Approximate values from a learned model for possibly hypothetical materials:

ML-r²SCAN+rVV10 predicts that SnV2BaN2O12 [P312] has a m_h of 8.5 m_0.